Within ML-r2SCAN meta-GGA, TiNbMn4 (F-43m) is found to have a transport spin polarisation of 4 %.